A fitted model's guesses for possibly hypothetical materials

ML-r²SCAN run on Ti2InIrRh4 (No. 166) finished: formation energy from the elements = -0.70 eV/atom